# Surrogate-model predictions for known or invented materials (not first-principles results)

BaSnO₃ (space group Pnma, No. 62), O vacancy defect (Vac(O)), at the defect's most favorable μ limit
functional: ML-r²SCAN with HSE06 band edges
remark: further charges may be stable
defect formation energy E^f for a mid-gap Fermi level: -0.8 eV

ZrTiV2GePd (space group P-62m), (10-10) surface
functional: ML-RPBE
hydrogen adsorption energy calculated with the RPBE functional: -1.0 eV

PbSi2O6 (space group Pbcn), neutral O vacancy, O-rich
functional: ML-HSE06
E_f: 2.0 eV

CuSrGaSe2Te (space group C222), (100) surface
functional: ML-r2SCAN
ionization potential (IP): 4.8 eV

MgIn₄ (space group I4/mmm, No. 139)
functional: ML-r2SCAN
intraband plasma frequency: 8.6 eV

YSc₂P₂S (space group Immm, No. 71), (0 1 1) surface plane
functional: ML-r2SCAN
surface energy σ: 1.2 J m⁻²

Rb₄La₂BiAsF₁₆ (space group P1, No. 1)
functional: ML-r2SCAN
ion-clamped dielectric constant (r²SCAN): 2.4

melt-quenched amorphous P₂₀.₄Sc₇.₆Zn₄.₉O₆₇.₂
functional: ML-r²SCAN+rVV10
remark: a learned potential made the glass
ΔEf: -2.7 eV/atom

zircon-type HfSiO₄, Al on the Hf site (Al(Hf))
functional: ML-HSE06
remark: further charges may be stable
(0/−1) charge transition level above the VBM: 0.7 eV

Li₂KAsO₄ (space group Imm2, No. 44)
functional: ML-r2SCAN
effective hole mass: 5 m₀

LiTl(100)/SrSnO₃(001) contact
functional: ML-r²SCAN+rVV10 with HSE06 band edges
remark: this method failed a lab check
n-SBH: 0.0 eV

amorphous SiO₂/HfO₂ with a mixed-oxide dipole layer (75% Ti, 25% La)
functional: ML-r2SCAN
remark: a learned potential made the glass; this method failed a lab check; the HfO2 is largely crystalline
change in threshold voltage: -0.22 V